Calculated results with some random noise added

crystal  space group  system  theory  result
monoclinic HfO2  P2_1/c, monoclinic  complex of Mg on the Hf site and Y on the Hf site (MgHf–YHf)  approximate HSE06  transition level above valence band (0/-1) 1.45 eV
ZrHfO4  Pc, monoclinic  complex of a vacant O site and a vacant O site (VO–VO), compositionally ordered alloy  approximate HSE06  transition level above valence band (0/-2) 5.2 eV